Predictions of a model fitted to DFT for materials that may not exist.

crystal; space group; theory; clamped-ion dielectric permittivity ε(∞)
Sr8AuP5; #82; ML-HSE06 hybrid DFT; 8.3
double perovskite Ca2InSbO6; -; ML-r2SCAN meta-GGA; 3.88